Estimated by a model fitted to DFT

With ML-r2SCAN, we obtain for Cu_C bound to a nearest-neighbour C vacancy in rock-salt TiC a diffusion barrier of 4.56 eV.
Calculations on interstitial C atoms in charge state +4 in bixbyite In2O3 with ML-predicted r2SCAN yield a long-range migration barrier of 1.77 eV.